Machine-learning estimates, not calculations

surrogate HSE06 hybrid DFT predicts that Sc replacing C neighboring Ti replacing Si (Sc_C–Ti_Si) in 4H-SiC has a complex binding energy for Sc_C[−] + Ti_Si[0] → (Sc_C–Ti_Si)[−] (energy released on pairing) of 0.67 eV.
ML-predicted HSE06 hybrid DFT predicts that Cu replacing Zr neighboring Nb replacing Zr (Cu_Zr–Nb_Zr) in monoclinic ZrO2 has a complex binding energy for Cu_Zr[0] + Nb_Zr[+] → (Cu_Zr–Nb_Zr)[+] (energy released on pairing) of 0.25 eV.
ML-r2SCAN meta-GGA gives Ti migration by the interstitial mechanism in GaN [P63mc] (wurtzite, charge +4) a migration barrier of 1.77 eV.
ML-predicted HSE06 hybrid DFT gives Cu at an interstitial site neighboring Li at an interstitial site (Cu_i–Li_i) in monoclinic HfO2 a complex binding energy for Fermi level at the host's own trapped hole's level (energy released on pairing) of -0.4 eV.
ML-predicted r2SCAN meta-GGA gives Hf hopping between interstitial positions in In2O3 [#206] (bixbyite, charge state +2) a migration barrier of 1.93 eV.
ML-predicted HSE06 hybrid DFT predicts that Si on Al's site next to interstitial Cu in α-Al2O3 [R-3c] (remark: shallow levels aren't counted) has an E(4+/3+) - E_VBM of 0.43 eV.